Machine-learning estimates, not calculations

{"compound": "tetragonal Mo5Si3(101) on tetragonal NbPd3(112)", "method": "ML-estimated r2SCAN+rVV10", "work of interfacial separation [J m⁻²]": 4.18}